{"compound": "Os(0001)–rock salt-structured HfC(110) interface", "method": "ML-r²SCAN+rVV10", "remark": "this method failed a lab check", "W_sep [J m⁻²]": 5.11}
{"compound": "Na(110)–C(0001) (graphite type) interface", "method": "ML-r²SCAN+rVV10", "remark": "this method failed a lab check", "W_sep [J m⁻²]": 0.46}